Surrogate-model predictions

crystal, symmetry, system, functional, remark, result
fluorite CaF2, -, Sn_Ca-Y_Ca pair, ML-HSE06 hybrid DFT, shallow levels aren't counted, (1+/3+) CTL above the VBM 4.89 eV
ferroelectric orthorhombic HfO2, -, Lu_Hf-Se_O pair, ML-HSE06 hybrid DFT, shallow levels aren't counted, (3-/2-) CTL above the VBM 5.9 eV
4H-SiC, -, Cu_C-S_C pair, ML-HSE06 hybrid DFT, shallow levels aren't counted, (1-/0) CTL above the VBM 2.07 eV
Si-I, -, Se_Si-Be_i pair, estimated HSE06 hybrid DFT, shallow levels aren't counted, (0/1+) CTL above the VBM 0.82 eV
wurtzite GaN, -, F_N-Sb_Ga pair, ML-estimated HSE06 hybrid DFT, shallow levels aren't counted, (2+/4+) CTL above the VBM 0.95 eV
molybdenite (MoS2), P6_3/mmc, Nb_Mo-C_i pair, ML-HSE06 hybrid DFT, shallow levels aren't counted, (0/1+) CTL above the VBM 0.88 eV
beta-Si3N4, -, S_N-K_i pair, ML-HSE06 hybrid DFT, shallow levels aren't counted, (2-/0) CTL above the VBM 4.86 eV
h-BN, -, Br_N-N_B pair, surrogate HSE06 hybrid DFT, shallow levels aren't counted, (0/1+) CTL above the VBM 3.63 eV
ZrHfO4, Pc, "B_Zr-Zn_Hf pair, an ordered alloy", ML-estimated HSE06 hybrid DFT, shallow levels aren't counted, (1+/2+) CTL above the VBM 0.36 eV
C-type Sc2O3, -, Cl_O-La_Sc pair, estimated HSE06 hybrid DFT, shallow levels aren't counted, (1+/3+) CTL above the VBM 0.38 eV
rutile SnO2, P42/mnm, Si on O's site next to Ta on Sn's site, ML-estimated HSE06 hybrid DFT, shallow levels aren't counted, (0/1+) CTL above the VBM 2.1 eV
θ-Al2O3, C2/m, Ge_Al-Zn_Al pair, estimated HSE06 hybrid DFT, shallow levels aren't counted, (2-/0) CTL above the VBM 5.69 eV
2H-AlN, -, Mn_Al-Y_Al pair, surrogate HSE06 hybrid DFT, shallow levels aren't counted, (1+/2+) CTL above the VBM 0.66 eV
zircon-type HfSiO4, -, Cd_Si-Fe_i pair, ML-HSE06 hybrid DFT, shallow levels aren't counted, (4-/2-) CTL above the VBM 7.19 eV
bixbyite In2O3, Ia-3, interstitial Fe next to interstitial Mn, surrogate HSE06 hybrid DFT, shallow levels aren't counted, (3+/4+) CTL above the VBM 1.11 eV
alpha-quartz SiO2, -, Fe_i-O_i pair, ML-HSE06 hybrid DFT, shallow levels aren't counted, (0/1+) CTL above the VBM 2.81 eV
ZnGaInO4, P2/m, "Sb_Zn-V_In pair, an ordered alloy", estimated HSE06 hybrid DFT, shallow levels aren't counted, (1+/2+) CTL above the VBM 0.39 eV
cubic Y2O3, Ia-3, S on O's site next to interstitial N, ML-HSE06 hybrid DFT, shallow levels aren't counted, (2-/1-) CTL above the VBM 4.17 eV
rhombohedral LaAlO3, R-3c, Cd on La's site next to Ge on Al's site, surrogate HSE06 hybrid DFT, shallow levels aren't counted, (1-/0) CTL above the VBM 5.09 eV
B4 ZnO, -, Cu_Zn-C_i pair, estimated HSE06 hybrid DFT, shallow levels aren't counted, (1-/0) CTL above the VBM 2.36 eV
monoclinic Ga2O3, -, N_O-N_i pair, surrogate HSE06 hybrid DFT, shallow levels aren't counted, (2+/3+) CTL above the VBM 0.98 eV
tungstenite (WS2), P6_3/mmc, Mg_W-Mo_W pair, estimated HSE06 hybrid DFT, shallow levels aren't counted, (3-/2-) CTL above the VBM 1.03 eV
rock-salt MgO, -, Ga_O-Sb_Mg pair, ML-HSE06 hybrid DFT, shallow levels aren't counted, (4+/6+) CTL above the VBM 1.53 eV
CuAu-I ordered GaInAs2, P-4m2, "K_Ga-Y_In pair, an ordered alloy", ML-HSE06 hybrid DFT, shallow levels aren't counted, (1-/0) CTL above the VBM 0.37 eV